Machine-learning estimates for possibly hypothetical materials:

When Ba (110) bonded to LiNbO3 (11−20) (lithium niobate structure) is calculated with ML-r2SCAN+rVV10 (remark: this method failed a lab check), the work of separation is 1.53 J m⁻².
We ran ML-r²SCAN on Pr3Si2O7Cl3 (P21) and found that its shear modulus μ is 45.4 GPa.
We ran ML-r²SCAN on a pair of Zn_As and As_Zn antisite defects in Zn7Be5AsP7 (P-4m2) (charge: 0) and found that its site-exchange energy for two neighboring atoms is 2.45 eV.
We ran ML-r2SCAN+rVV10 on Si30.6Sr4.2O65.3 glass (remark: a learned potential made the glass) and found that its density ρ is 2.55 g/cm³.
We ran ML-HSE on the (10-10) surface of SrSn8Pb7F48 (P6322) (from the bulk band edges) and found that its ionization energy is 9.37 eV.
When the (0001) Tl2TeCl6 surface (P-31m) is calculated with ML-r2SCAN+rVV10, the ionization energy is 6.95 eV.
We ran ML-r2SCAN+rVV10 with HSE06 band edges on CuPd (110) bonded to LiTaO3 (11−20) (lithium niobate structure) and found that its n-SBH is 1.70 eV.
We ran an ML model of a learned potential on Si28.1Sr7.9O64 glass and found that its density ρ is 2.74 g/cm³.
When germanium-antimony-tellurium glass (32 at.% Ge, 17 at.% Sb and 51 at.% Te) is calculated with ML-r2SCAN+rVV10 (remark: a learned potential made the glass), the density ρ is 5.67 g/cm³.
We ran ML-r²SCAN on the (1 1 0) GaCo2Sc surface (Fm-3m) and found that its γ_surf is 1.76 J m⁻².
We ran ML-r²SCAN on the (3 1 1) ScYF6 surface (Fm-3m) (from the bulk band edges) and found that its ionization energy is 10.47 eV.
When the KCl (110) [Fm-3m]/BaMg2Bi2 (0001) [P-3m1] heterointerface is calculated with ML-r2SCAN+rVV10 with HSE06 band edges, the valence band lineup (KCl measured from BaMg2Bi2) is -5.17 eV.
We ran ML-r²SCAN on Ga7BiGd24O48 (Cm) and found that its high-frequency dielectric constant is 4.09.
We ran ML-r2SCAN+rVV10 on MnSb2S4 (2L) (remark: this method failed a lab check) and found that its work of separation is 0.329 J m⁻².
When F on Se's site in SrTeSe2 (Pm) is calculated with ML-DD-RSH-CAM (remark: further charges may be stable), the E(1+/0) - E_VBM is 0.78 eV.
When Si17.5Zr14.2P1.3O66.9 glass is calculated with ML-r²SCAN (remark: a learned potential made the glass), the static relative permittivity ε_r is 9.0.
We ran ML-r2SCAN+rVV10 with HSE06 band edges on Al (111) bonded to Nb2O5 (110) (B-type pentoxide structure) and found that its n-SBH is 0.48 eV.
We ran an ML model of the study of adsorption in HSE06 (starting from r2SCAN+rVV10's structures) on the (0 1 0) ZnCu2GeTe3Se surface (Cm) and found that its adsorption energy E_ads of C at the HSE06 level is 4.59 eV.
When largely disordered Lu on top of amorphous Al2O3, with 4.5 interfacial O atoms per nm² is calculated with ML-r²SCAN (remark: a learned potential made the glass; this method failed a lab check), the EWF is 3.23 eV.
We ran ML-r2SCAN+rVV10 with HSE06 band edges on Au(001) on PbO(001) (litharge structure) and found that its n-SBH is 0.97 eV.
When Cr on Ge's site in GeSe (Pnma) (in the growth that favours it most) is calculated with ML-r2SCAN+rVV10 with HSE06 band edges (remark: further charges may be stable), the ΔH_f (E_F = E_VBM + E_g/2) is 1.18 eV.
When In4IrZn (I4/mcm) is calculated with ML-r²SCAN, the bulk modulus is 86 GPa.
We ran ML-r²SCAN on the (0 1 0) TeSnSe surface (Pca21) (from the bulk band edges) and found that its ionization energy is 5.41 eV.
We ran ML-r2SCAN on a learned potential's paths on Cu migration by the vacancy mechanism in Cu2InGaS4 (I-4) (charge: 1, path: the easiest) and found that its diffusion barrier is 1.09 eV.
We ran ML-r²SCAN on ZrRhPtMg (I-4m2) and found that its Drude plasma frequency is 4.76 eV.
We ran ML-HSE on the (0 0 1) Zn3SeS2 surface (Imm2) (from the bulk band edges) and found that its ionization energy is 6.21 eV.
We ran ML-r2SCAN+rVV10 on P-3m1 SrZn2As2(10-11) on F-43m GaSb(100), fit 2 (remark: this method failed a lab check) and found that its work of separation is 0.69 J m⁻².
When the interface of In0.3125Al0.6875As0.6875Sb0.3125 with In0.5Al0.5P on a (001) GaAs substrate is calculated with ML-HSE06 with spin–orbit coupling (remark: this method failed a lab check), the valence band lineup (In0.3125Al0.6875As0.6875Sb0.3125 measured from In0.5Al0.5P) is 1.11 eV.
We ran ML-r²SCAN on non-crystalline iron-silicon-boron (81 at.% Fe, 7 at.% Si and 12 at.% B) (remark: a learned potential made the glass) and found that its density ρ is 7.24 g/cm³.
We ran ML-r2SCANh on ScTiIn5Si2O8S (I4) and found that its high-frequency dielectric constant is 6.82.
We ran ML-r2SCAN+rVV10 on SiN0.923 glass (density 2.659 g/cm³) (remark: a learned potential made the glass) and found that its Young's modulus (Y) is 199 GPa.
We ran ML-r²SCAN on the (1 1 0) RuTiSb surface (Ima2) and found that its S adsorption energy (r2SCAN) is -2.50 eV.